ML-r2SCAN+rVV10, from the Fermi surface gives SbSe₃N₂O₆ (space group P4/mmm) a mean plasma frequency of 1.85 eV.
ML-r2SCAN gives La₅Ga₂Au intermetallic (space group I4/mcm) a plasma frequency of 2.02 eV.
ML-r2SCAN gives MgCuAl intermetallic (space group Imma) a plasma frequency of 5.70 eV.
ML-r2SCAN, from the Fermi surface predicts that YMn15Ni16 (space group Fm-3m) has a mean plasma frequency of 4.18 eV.
ML-r2SCAN, from the Fermi surface predicts that Fe3CoNi2 (space group Cmmm) has a mean plasma frequency of 6.58 eV.
ML-r2SCAN, from the Fermi surface predicts that Ta₁₅NbB₃Pt₉ (space group P4mm) has a mean plasma frequency of 3.37 eV.
ML-r2SCAN predicts that the barium nickel phosphide BaNi₃P₇ (space group P4/m) has a plasma frequency of 2.42 eV.
ML-r2SCAN predicts that ScGe3 (space group P-1) has a plasma frequency of 3.38 eV.
ML-r2SCAN gives TaAuIn intermetallic (space group Pnma) a plasma frequency of 3.38 eV.
ML-r2SCAN+rVV10 predicts that the terbium bismuth telluride Tb₅Bi₈Te₆ (space group R3m) has a plasma frequency of 3.16 eV.
ML-r2SCAN gives Zr6CN (space group P-31c) a plasma energy in r2SCAN of 1.96 eV.
ML-r2SCAN gives BaYIr₄ intermetallic (space group F4̄3m) a plasma frequency of 3.25 eV.
ML-r2SCAN gives MnHf₇ intermetallic (space group Fm3̄m) a plasma frequency of 3.83 eV.
ML-r2SCAN predicts that Hf₁₂Mn₆Al₉Si₆Ge₂ (space group R3̄m) has a plasma frequency of 1.56 eV.
ML-r2SCAN predicts that SrGe₈B₂Ir₄Pt₇ (space group Cmmm) has a plasma frequency of 3.05 eV.
ML-r2SCAN gives Hf₄Ru₅Al intermetallic (space group P4/mmm) a plasma frequency of 4.27 eV.
ML-r2SCAN gives Sc5ZnHf4 (space group P4/mmm) a plasma frequency of 3.01 eV.
ML-r2SCAN predicts that Zn₂Al₅ intermetallic (space group C2/m) has a plasma frequency of 9.91 eV.
ML-r2SCAN gives Mg3Rh2Ni (space group P-3m1) a plasma frequency of 5.57 eV.
ML-r2SCAN gives MgPt₂In₃ intermetallic (space group Pmc2₁) a plasma frequency of 4.83 eV.
ML-r2SCAN gives Ta3ZnIn2Pt2 (space group F222) a plasma frequency of 2.91 eV.
ML-r2SCAN gives the lanthanum nickel ruthenium phosphide LaNiRuP₂ (space group I4̄m2) a plasma frequency of 3.88 eV.
ML-r2SCAN, from the Fermi surface predicts that Ti₃Mn₈InFe₃Co (space group R3c) has a mean plasma frequency of 1.91 eV.
ML-r2SCAN predicts that Zr5ZnSn3 (space group P63/mcm) has a plasma frequency of 2.79 eV.
ML-r2SCAN gives the calcium aluminum germanide Ca₈Al₂Ge (space group C2/m) a plasma frequency of 1.84 eV.
ML-r2SCAN gives Cu₄AgSn intermetallic (space group P6̄m2) a plasma frequency of 6.92 eV.
ML-r2SCAN predicts that MgBi₂Ga intermetallic (space group Fm3̄m) has a plasma frequency of 7.72 eV.
ML-r2SCAN predicts that Mg₃Zr₃Sb₄Pd₁₅Ru₇ (space group P4/mmm) has a plasma frequency of 2.89 eV.
ML-r2SCAN predicts that SmGe₂Mn₂ (space group P4/mbm) has a plasma frequency of 2.26 eV.
ML-r2SCAN predicts that TaAg₂Au₂ intermetallic (space group P1̄) has a plasma frequency of 4.52 eV.
ML-r2SCAN predicts that Ca9In6Ag16Sn2Ir3 (space group C2/m) has a plasma frequency of 3.20 eV.
ML-r2SCAN+U predicts that CuFe₂(PSe₄)₃ (space group C2/m) has a plasma frequency of 1.09 eV.